{"compound": "ScTiW₂", "space_group": "P4/nmm", "method": "ML-r2SCAN meta-GGA", "formation enthalpy [eV per atom]": 0.0}
{"compound": "Mg₂ZrSnO₆", "space_group": "R3", "method": "ML-r2SCAN+U", "bulk elastic modulus [GPa]": 169}
{"compound": "HfPd₅", "space_group": "F4̄3m", "method": "ML-r2SCAN meta-GGA", "elastic shear modulus [GPa]": 73}
{"compound": "ZnSnO2Cl2", "space_group": "P-3m1", "method": "ML-r2SCAN+rVV10", "bulk elastic modulus [GPa]": 46}
{"compound": "CaPbFeNbO₆", "space_group": "R3", "system": "(31̄2̄1) surface plane", "method": "ML-r2SCAN+U", "surface energy [J/m²]": 1.0}
{"compound": "In₀.₉₃₇₅Al₀.₀₆₂₅As₀.₈₇₅Sb₀.₁₂₅/Ga₀.₉₃₇₅Al₀.₀₆₂₅Sb heterostructure grown on GaSb(001)", "method": "ML-HSE06 + SOC", "remark": "this method failed a lab check", "VBO (first layer − the second layer) [eV]": -0.4}
{"compound": "fcc Ti", "system": "dilute-limit Pd incorporation", "method": "ML-r2SCAN meta-GGA", "solution enthalpy referenced to the pure solute element [eV]": -1.1}
{"compound": "Al₀.₀₆₂₅Ga₀.₉₃₇₅As₀.₅₆₂₅Sb₀.₄₃₇₅/Ga₀.₁₈₇₅Al₀.₈₁₂₅Sb heterostructure grown on GaSb(001)", "method": "ML-HSE06 + SOC", "remark": "this method failed a lab check", "VBO (first layer − the second layer) [eV]": 0.2}
{"compound": "Sr2Pt2Al3", "space_group": "C2/m", "system": "Al and Pt on each other's sites, charge: 0", "method": "ML-r2SCAN meta-GGA", "site-exchange energy for two neighboring atoms [eV]": 1.5}
{"compound": "HgPdS₂", "space_group": "C2/c", "system": "(301̄) surface plane, from the bulk band edges", "method": "ML-r2SCAN+rVV10", "IP [eV]": 5.9}
{"compound": "IrO", "space_group": "C2/m", "method": "ML-r2SCAN meta-GGA", "elastic shear modulus [GPa]": 74}
{"compound": "W₃Ni", "space_group": "Ibam", "system": "(121) surface plane", "method": "ML-r2SCAN meta-GGA", "work function φ [eV]": 4.8}
{"compound": "ZrAl₂", "space_group": "P6₃/mmc", "system": "(101̄0) surface plane", "method": "ML-r2SCAN meta-GGA", "work function φ [eV]": 3.8}
{"compound": "Y₃Al₅TiO₁₄", "space_group": "P3", "method": "ML-r2SCAN meta-GGA", "hole effective mass [m_e]": 5}
{"compound": "RbBaSbSe₄", "space_group": "P2₁/m", "system": "(001) surface plane", "method": "ML-r2SCAN+rVV10", "IP [eV]": 4.3}
{"compound": "BiSc₀.₂₅Al₀.₇₅O₃/lanthanum gallate heterostructure grown on LSAT(001)", "method": "an ML model of a dielectric-dependent hybrid + SOC", "remark": "this method failed a lab check", "CBO (second layer − the first layer) [eV]": 1.7}
{"compound": "BaNbO₃ (111) on a gadolinium tantalate (010) substrate", "method": "ML-r2SCAN+rVV10 with HSE06 band edges", "remark": "this method failed a lab check; 4f levels left out", "n-type Schottky barrier [eV]": 0.9}
{"compound": "YMg₃₀NiO₃₂", "space_group": "P4/mmm", "method": "ML-r2SCAN+U", "elastic shear modulus [GPa]": 123}
{"compound": "ScBr₂", "space_group": "I4/mmm", "method": "ML-rev-vdW-DF2", "formation enthalpy [eV per atom]": -1.6}
{"compound": "Ag3Mo on amorphous ZrO2 with 7 O/nm² between them", "method": "ML-r2SCAN meta-GGA", "remark": "a learned potential made the glass; this method failed a lab check", "metal gate effective work function [eV]": 5.3}
{"compound": "BaLa₂HfO₆", "space_group": "P1̄", "system": "(001) surface plane", "method": "ML-RPBE", "Ead of H using RPBE [eV]": 1.0}
{"compound": "Cs₄Mn₂TiF₁₂", "space_group": "I4₁/amd", "method": "ML-HSE06 hybrid DFT", "predicted energy band gap [eV]": 3.7}
{"compound": "W₄ZnSi", "space_group": "P4/mcc", "system": "(102) surface plane", "method": "ML-r2SCAN meta-GGA", "work function φ [eV]": 4.5}
{"compound": "Hf₃AlN (021) on a calcium hydride chloride (001) substrate", "method": "ML-r2SCAN+rVV10 with HSE06 band edges", "remark": "this method failed a lab check", "n-type Schottky barrier [eV]": 1.0}
{"compound": "film of ScZn₁₂ on 4H-SiC (0001̄)", "method": "ML-r2SCAN with HSE06 band edges", "remark": "this method failed a lab check", "n-type Schottky barrier [eV]": 2.5}
{"compound": "amorphous Al52Ti38Si10 oxide", "method": "an ML model of a learned potential", "mass density (ρ) [g/cm³]": 3.4}
{"compound": "a-Si₀.₇Al₀.₃OxNy (N/(N+O) = 0.38)", "method": "ML-r2SCAN meta-GGA", "remark": "a learned potential made the glass", "formation energy [eV per atom]": -2.2}
{"compound": "Ag₃Pt in contact with a-Al₂O₃, with 4.5 O/nm² at the interface", "method": "ML-r2SCAN meta-GGA", "remark": "a learned potential made the glass; this method failed a lab check", "metal gate effective work function [eV]": 6.0}
{"compound": "a-Ga₀.₅₄Sr₀.₄₆O₁.₂₇", "method": "ML-r2SCAN+rVV10", "remark": "a learned potential made the glass", "formation energy [eV per atom]": -2.5}
{"compound": "crystalline Ti₃AlN₄ in contact with a-ZrO₂", "method": "ML-r2SCAN meta-GGA", "remark": "a learned potential made the glass; this method failed a lab check", "metal gate effective work function [eV]": 3.6}
{"compound": "Ca₃BiO", "space_group": "Pm3̄m", "method": "ML-r2SCAN+rVV10", "bulk elastic modulus [GPa]": 57}
{"compound": "Ca₂YTaO₆", "space_group": "I4/m", "method": "ML-HSE06 hybrid DFT", "predicted energy band gap [eV]": 5.5}